| Crystal | Space group | Method | Longitudinal speed of sound [km/s] |
|---|---|---|---|
| NbCoRuIr | Pmmm | ML-r2SCAN meta-GGA | 5.79 |